Estimated by a model fitted to DFT

## HfO2 (space group Pca21), Lu at a site normally held by Hf adjacent to interstitial O
surrogate HSE06 results
binding energy (positive if they attract) (Fermi level at the conduction band's bottom): 0.07 eV

## α-Al2O3, Zn_Al substitutional defect directly beside the Sn_Al substitutional defect
ML-predicted HSE06 results
neutral-state association energy: 5.56 eV

## Hf0.5Zr0.5O2 in hafnia's polar orthorhombic form, with Hf and Zr in alternate (001) planes, extra F atom between lattice sites immediately neighbouring Ta on the Hf sublattice
surrogate HSE06 results
charge-neutral pair binding energy: 3.64 eV

## ZrSiO4 (space group I41/amd), complex of hafnium in place of one zirconium atom and hafnium substituting for zirconium
ML-estimated HSE06 results
binding energy with pair and constituents neutral: 0.02 eV

## wurtzite GaN, substitutional Ta on the Ga site paired with a single Ca atom replacing Ga at nearest-neighbour distance
ML-estimated HSE06 results
association energy for Ca_Ga(-1) + Ta_Ga(+1) → Ca_Ga–Ta_Ga(0): 0.71 eV

## 4H-SiC, substitutional Cl on the C site next to the Cl_C substitutional defect
surrogate HSE06 results
binding energy (attraction positive) for Cl_C(-1) + Cl_C(0) → Cl_C–Cl_C(-1): 0.93 eV

## zinc-blende GaAs, Li atom at an interstitial site beside substitutional Al on the Ga sublattice
ML-HSE06 results
binding energy (Fermi level at the valence band's top): -0.06 eV

## diamond cubic Si (space group Fd-3m), single Cr interstitial as a nearest neighbour of As occupying one Si site
ML-predicted HSE06 results
association energy for As_Si(+1) + Cr_i(0) + e⁻ → As_Si–Cr_i(0): 0.16 eV

## β-Ga2O3, Na at an interstitial site and substitutional Hf on the Ga site side by side
surrogate HSE06 results
binding energy when E_F lies at mid-gap: -0.34 eV

## rutile SnO2, single H interstitial as a nearest neighbour of a single Mo atom replacing Sn
ML-HSE06 results
pair binding energy at total charge +3: -0.62 eV

## wurtzite BeO, In_Be-Na_Be complex
surrogate HSE06 results
neutral-state association energy: 7.25 eV

## m-ZrO2, Cu interstitial immediately neighbouring Cl substituting for O
ML-estimated HSE06 results
defect-pair binding energy for Cl_O(+1) + Cu_i(+3) → Cl_O–Cu_i(+4): -0.13 eV